Surrogate-model predictions

an I4/mmm ZrH2(101)/Pm-3m TiRe(110) stack was studied in estimated r2SCAN+rVV10, where its work of interfacial separation equals 3.51 J/m².
a Fm-3m Ag(100)/P4/mmm FePt(001) stack was studied in estimated r2SCAN+rVV10, where its work of interfacial separation equals 2.69 J/m².
Pm-3n Mo3Si(111) on P3121 BaZnO2(10-10) was studied in estimated r2SCAN+rVV10 (remark: this method failed a lab check: work of separation), where its work of interfacial separation equals 2.49 J/m².
Within estimated r2SCAN+rVV10, a Pnnm PtGe2(110)/P-62m NaO(10-10) stack (remark: this method failed a lab check: work of separation) is found to have a work of interfacial separation of 0.98 J/m².
a Fm-3m Ni(110)/Pm-3n W(100) stack was studied in estimated r2SCAN+rVV10, where its work of interfacial separation equals 5.3 J/m².
Within estimated r2SCAN+rVV10, a Fdd2 Y3Ge5(010)/Cmm2 V2MoO8(010) stack (remark: this method failed a lab check: work of separation) is found to have a work of interfacial separation of 2.23 J/m².
Within estimated r2SCAN+rVV10, Pm-3n V3Sn(100) on P63/mmc Ti2AlC(0001) is found to have a work of interfacial separation of 3.93 J/m².
Within estimated r2SCAN+rVV10, Ca(111) on ZrSi(111) (FeB structure) (remark: this method has passed no lab check, and failed one on pairs that react) is found to have a work of separation (WoS) of 1.85 J/m².
a R-3m PdCoO2(01-12)/Pm-3m TlBr(110) stack was studied in estimated r2SCAN+rVV10 (remark: this method failed a lab check: work of separation), where its work of interfacial separation equals 0.7 J/m².
a Pm-3m TbZn(100)/Pnma CoB(210) stack was studied in estimated r2SCAN+rVV10, where its work of interfacial separation equals 3.6 J/m².
I41md NbAs(001) on P63/mmc Hf(10-10) was studied in estimated r2SCAN+rVV10, where its work of interfacial separation equals 4.39 J/m².
Within estimated r2SCAN+rVV10, a Fm-3m Pt(110)/F-43m NiMnSb(110) stack is found to have a work of interfacial separation of 3.86 J/m².
Within estimated r2SCAN+rVV10, a P6_3/mmc Os(10-10)/I4/mcm Ni2B(110) stack is found to have a work of interfacial separation of 4.92 J/m².
Within estimated r2SCAN+rVV10, a R-3c Ti2O3(0001)/Cmcm Hf3AlN(010) stack is found to have a work of interfacial separation of 3.09 J/m².
Within estimated r2SCAN+rVV10, a Fm-3m Ir(111)/Pm-3m ScRh3(111) stack is found to have a work of interfacial separation of 5.35 J/m².
Within estimated r2SCAN+rVV10, a Pm-3m VIr3(110)/P-62m Pt2Ge(10-10) stack is found to have a work of interfacial separation of 4.17 J/m².
a Fm-3m ScS(100)/Pmc2_1 AlInN2(110) [wurtzite (10-10)] stack was studied in estimated r2SCAN+rVV10 (remark: this method failed a lab check: work of separation), where its work of interfacial separation equals 1.62 J/m².
Within estimated r2SCAN+rVV10, a P6_3/m Nb3Te4(10-10)/I4/m Nb5Te4(100) stack is found to have a work of interfacial separation of 1.17 J/m².
a Fd-3m LiGa(110)/Fm-3m HfN(100) stack was studied in estimated r2SCAN+rVV10, where its work of interfacial separation equals 1.6 J/m².
Within estimated r2SCAN+rVV10, a Fm-3m Fe3Si(100)/Fm-3m GdSb(100) stack is found to have a work of interfacial separation of 2.7 J/m².
Ama2 Sr2GeSe4(100) on Fd-3m Lu2Sn2O7(110) was studied in estimated r2SCAN+rVV10, where its work of interfacial separation equals 1.01 J/m².
Within estimated r2SCAN+rVV10, a Fm-3m Ag(111)/P-3m1 Ge2Sb2Te5(0001) stack (remark: this method failed a lab check: work of separation) is found to have a work of interfacial separation of 0.81 J/m².
a P6_3/mmc Be(10-11)/Fd-3m Ge(111) stack was studied in estimated r2SCAN+rVV10 (remark: this method failed a lab check: work of separation), where its work of interfacial separation equals 2.01 J/m².
a P4/nmm TaMoN(001)/P-3m1 Ni2In3(01-11) stack was studied in estimated r2SCAN+rVV10, where its work of interfacial separation equals 1.65 J/m².
Within estimated r2SCAN+rVV10, a Fm-3m Al(100)/Pm-3m TiTc(111) stack is found to have a work of interfacial separation of 4.88 J/m².
Within estimated r2SCAN+rVV10, a P-3m1 Ni2In3(10-10)/Pmmn Cu3Al(021) stack is found to have a work of interfacial separation of 3.13 J/m².
Within estimated r2SCAN+rVV10, a P4/nmm PaAs2(001)/Pmmn CuTe(001) stack is found to have a work of interfacial separation of 0.6 J/m².
Within estimated r2SCAN+rVV10, a Fm-3m NbN(100)/Pm-3m Ti3InN(100) stack is found to have a work of interfacial separation of 2.94 J/m².
Zr(0001) bonded to TaSi2(0001) (C40 structure) was studied in estimated r2SCAN+rVV10 (remark: this method has passed no lab check, and failed one on pairs that react), where its work of separation (WoS) equals 4.39 J/m².
Within estimated r2SCAN+rVV10, a Pm-3n V3Ge(110)/F-43m LiZnP(110) stack (remark: this method failed a lab check: work of separation) is found to have a work of interfacial separation of 2.74 J/m².
Within estimated r2SCAN+rVV10, an I4/mmm In(110)/R-3m KPrO2(10-14) stack (remark: this method failed a lab check: work of separation) is found to have a work of interfacial separation of 0.55 J/m².
Within estimated r2SCAN+rVV10, a P4_2/mnm RuO2(100)/R-3m Ti8C5(01-12) stack is found to have a work of interfacial separation of 4.88 J/m².